ML-r²SCAN, quasi-harmonic to first order gives Zn₂Ti₃O₈ [C2/m, no. 12] a direction-averaged linear expansion coefficient α_L(300 K) computed with the r2SCAN functional of 9.2 ×10⁻⁶ K⁻¹.

ML-r2SCAN gives W₂N [Pbcn, no. 60] an average linear thermal expansion coefficient at 300 K of 4.9 ×10⁻⁶ K⁻¹.

ML-r²SCAN, quasi-harmonic to first order predicts that Zr₅Si₂Te [I4/mcm, no. 140] has a direction-averaged linear expansion coefficient α_L(300 K) computed with the r2SCAN functional of 8.4 ×10⁻⁶ K⁻¹.

ML-r2SCAN predicts that Al₃TiN₄ [Pm3̄m, no. 221] has an average linear thermal expansion coefficient at 300 K of 7.5 ×10⁻⁶ K⁻¹.

ML-r2SCAN predicts that Bi₃Rh₃Se₂S₄ [Cmmm, no. 65] has an average linear thermal expansion coefficient at 300 K of 9.3 ×10⁻⁶ K⁻¹.

ML-r2SCAN gives EuNiPb₃Au₆ [Pmma, no. 51] an average linear thermal expansion coefficient at 300 K of 18.1 ×10⁻⁶ K⁻¹.

ML-r²SCAN, quasi-harmonic to first order gives Co₃Sb₄ [Immm, no. 71] a direction-averaged linear expansion coefficient α_L(300 K) computed with the r2SCAN functional of 11.0 ×10⁻⁶ K⁻¹.

ML-r²SCAN, quasi-harmonic to first order gives Ca2Pt2Re2Zr [C2/m] a direction-averaged linear expansion coefficient α_L(300 K) computed with the r2SCAN functional of 8.1 ×10⁻⁶ K⁻¹.

ML-r²SCAN, quasi-harmonic to first order gives V₃Bi [Pm3̄n, no. 223] a direction-averaged linear expansion coefficient α_L(300 K) computed with the r2SCAN functional of 9.4 ×10⁻⁶ K⁻¹.

ML-r²SCAN, quasi-harmonic to first order gives Co₅Al₄Cu [P4/mmm, no. 123] a direction-averaged linear expansion coefficient α_L(300 K) computed with the r2SCAN functional of 10.2 ×10⁻⁶ K⁻¹.

ML-r²SCAN+rVV10 predicts that WSeS [P3̄m1, no. 164] has an average linear thermal expansion coefficient at 300 K of 7.1 ×10⁻⁶ K⁻¹.

ML-r²SCAN, quasi-harmonic to first order predicts that Sr₂Pd [R3̄m, no. 166] has a direction-averaged linear expansion coefficient α_L(300 K) computed with the r2SCAN functional of 16.2 ×10⁻⁶ K⁻¹.

ML-r2SCAN gives CaSnGe [Cmcm] an average linear thermal expansion coefficient at 300 K of 19.3 ×10⁻⁶ K⁻¹.

ML-r²SCAN, quasi-harmonic to first order gives CaZr(BO3)2 [R-3] a direction-averaged linear expansion coefficient α_L(300 K) computed with the r2SCAN functional of 5.8 ×10⁻⁶ K⁻¹.

ML-r²SCAN, quasi-harmonic to first order predicts that Zr₆NiC₄ [Cmcm, no. 63] has a direction-averaged linear expansion coefficient α_L(300 K) computed with the r2SCAN functional of 6.1 ×10⁻⁶ K⁻¹.

ML-r²SCAN, quasi-harmonic to first order predicts that Ga₃Fe₃Te₂SeO₁₈ [C2, no. 5] has a direction-averaged linear expansion coefficient α_L(300 K) computed with the r2SCAN functional of 6.3 ×10⁻⁶ K⁻¹.

ML-r²SCAN, quasi-harmonic to first order predicts that LuB₁₂ [Fm3̄m, no. 225] has a direction-averaged linear expansion coefficient α_L(300 K) computed with the r2SCAN functional of 4.4 ×10⁻⁶ K⁻¹.

ML-r²SCAN, quasi-harmonic to first order gives Al2WMo [Fm-3m] a direction-averaged linear expansion coefficient α_L(300 K) computed with the r2SCAN functional of 8.8 ×10⁻⁶ K⁻¹.

ML-r²SCAN, quasi-harmonic to first order gives Os₂GaAl₃ [C2, no. 5] a direction-averaged linear expansion coefficient α_L(300 K) computed with the r2SCAN functional of 6.7 ×10⁻⁶ K⁻¹.

ML-r2SCAN predicts that FeB2 [P6/mmm] has an average linear thermal expansion coefficient at 300 K of 7.5 ×10⁻⁶ K⁻¹.

ML-r2SCAN predicts that Ca₅N₂S₂ [C2/m, no. 12] has an average linear thermal expansion coefficient at 300 K of 12.4 ×10⁻⁶ K⁻¹.

ML-r²SCAN, quasi-harmonic to first order predicts that Sc₂MnOs₃ [R3̄m, no. 166] has a direction-averaged linear expansion coefficient α_L(300 K) computed with the r2SCAN functional of 6.8 ×10⁻⁶ K⁻¹.

ML-r2SCAN gives RbPbNb₃MoO₁₂ [P3m1, no. 156] an average linear thermal expansion coefficient at 300 K of 9.4 ×10⁻⁶ K⁻¹.

ML-r²SCAN, quasi-harmonic to first order predicts that Sc₂BeC₂ [I4/mmm, no. 139] has a direction-averaged linear expansion coefficient α_L(300 K) computed with the r2SCAN functional of 6.8 ×10⁻⁶ K⁻¹.

ML-r²SCAN, quasi-harmonic to first order predicts that CuH20C18O7 [P1] has a direction-averaged linear expansion coefficient α_L(300 K) computed with the r2SCAN functional of 19.5 ×10⁻⁶ K⁻¹.

ML-r²SCAN, quasi-harmonic to first order predicts that Pt₃P [Pmmn, no. 59] has a direction-averaged linear expansion coefficient α_L(300 K) computed with the r2SCAN functional of 10.1 ×10⁻⁶ K⁻¹.

ML-r²SCAN, quasi-harmonic to first order gives BaSiN2 [I-42d] a direction-averaged linear expansion coefficient α_L(300 K) computed with the r2SCAN functional of 7.2 ×10⁻⁶ K⁻¹.

ML-r²SCAN+rVV10 predicts that NaAsTe2 [I41md] has an average linear thermal expansion coefficient at 300 K of 27.2 ×10⁻⁶ K⁻¹.

ML-r2SCAN predicts that Sn₇Ge₆C [P3̄m1, no. 164] has an average linear thermal expansion coefficient at 300 K of 6.4 ×10⁻⁶ K⁻¹.

ML-r²SCAN, quasi-harmonic to first order predicts that Mg₂Sc₃Cu₄Sn₆ [I4/mmm, no. 139] has a direction-averaged linear expansion coefficient α_L(300 K) computed with the r2SCAN functional of 16.6 ×10⁻⁶ K⁻¹.

ML-r2SCAN gives V3Cr [Immm] an average linear thermal expansion coefficient at 300 K of 8.3 ×10⁻⁶ K⁻¹.

ML-r²SCAN+U gives VTiO₃ [P6₃cm, no. 185] an average linear thermal expansion coefficient at 300 K of 6.5 ×10⁻⁶ K⁻¹.